Properties predicted by machine learning for possibly hypothetical materials.

[ML-r2SCAN + spin-orbit coupling] Zr16CuBr31 (space group No. 160): r2SCAN gap with the coupling = 0.7 eV
[ML-DFT-r2SCAN] NbO5Pa (space group No. 85), T = 300 K: median free path (heat carriers) = 13 nm
[ML-DFT-r2SCAN] Pr3DyC3 (space group Cmcm) (remark: 4f moments left out): net moment = 0.00 μB per atom
[ML-DFT-r2SCAN] Ni2Sb3Pd12Pt13Rh (space group No. 139): permittivity at 633 nm (ε1) = -14